ML estimates (not calculations).

With an ML model of the study of adsorption in HSE06 (starting from r²SCAN's structures), we obtain for the (110) surface of BeSnP2 (beryllium tin phosphide) (P-4m2, no. 115) an energy of adsorption of OH from the Heyd–Scuseria–Ernzerhof (HSE06) functional of -0.56 eV.
Calculations on a (112)-oriented Zr32BC24Al7 surface (Pmmm, no. 47) with an ML model of the study of adsorption in HSE06 (starting from r²SCAN's structures) yield a DFT-HSE06 adsorption energy of atomic hydrogen of -1.37 eV.